Rough figures, taken from calculations and perturbed at random

Within approximate HSE06, the Mg_Ga–H_i pair in zinc blende gallium phosphide is found to have a binding energy (isolated defects minus complex) for neutral defects of 2.53 eV.
Within approximate HSE06, the In_Si–Cr_i pair in diamond cubic silicon is found to have a binding energy (isolated defects minus complex) for neutral defects of 1.01 eV.
La on Ca's site next to Y on Ca's site in CaF2 (Fm-3m) was studied in approximate HSE06 (remark: the host may rearrange around La_Ca–Y_Ca(0)), where its binding energy (isolated defects minus complex) for neutral defects equals 0.96 eV.
Within approximate HSE06, the C_O–V_O pair in baddeleyite-type hafnium oxide (remark: C_O–v_O(+6) may not be converged) is found to have a binding energy (isolated defects minus complex) for C_O⁴⁺ + V_O²⁺ -> (C_O-V_O)⁶⁺ of -0.63 eV.
Within approximate HSE06, the Sr_Hf–Ti_Hf pair in ordered Hf0.5Zr0.5O2 (Pc, no. 7) (ordered arrangement of the alloy atoms) (remark: the host may rearrange around Sr_Hf–Ti_Hf(0)) is found to have a binding energy (isolated defects minus complex) for neutral defects of 0.79 eV.
Within approximate HSE06, the Ti_Si–H_i pair in 4H-silicon carbide is found to have a binding energy (isolated defects minus complex) for neutral defects of 1.47 eV.
The V_Al–V_O pair in α-alumina was studied in approximate HSE06 (remark: v_Al can rearrange into a lower defect), where its binding energy (isolated defects minus complex) for V_Al³⁻ + V_O¹⁺ -> (V_Al-V_O)²⁻ equals 1.73 eV.
The Si_Al–V_As pair in zinc blende aluminum arsenide was studied in approximate HSE06 (remark: Si_Al–v_As can rearrange into a lower defect), where its binding energy (isolated defects minus complex) for Si_Al¹⁺ + V_As¹⁺ -> (Si_Al-V_As)²⁺ equals -0.09 eV.
The In_Ga–S_O pair in β-gallium oxide (C2/m, no. 12) was studied in approximate HSE06 (remark: In_Ga–S_O(+4) may not be converged; S_O(+4) may not be converged; the host may rearrange around S_O(+4)), where its binding energy (isolated defects minus complex) for Fermi level at the host's own trapped hole's level equals 0.09 eV.
P on Si's site next to Y on Zr's site in ZrSiO4 (I41/amd) was studied in approximate HSE06, where its binding energy (isolated defects minus complex) for P_Si¹⁺ + Y_Zr⁰ -> (P_Si-Y_Zr)¹⁺ equals 0.14 eV.
Within approximate HSE06, Hf on Y's site next to Si on Y's site in cubic Y2O3 (Ia-3) is found to have a binding energy (isolated defects minus complex) for neutral defects of 1.49 eV.
The C_O–Mo_In pair in bixbyite indium oxide (Ia-3, no. 206) was studied in approximate HSE06 (remark: a level of C_O–Mo_In may be missing), where its binding energy (isolated defects minus complex) for neutral defects equals 1.69 eV.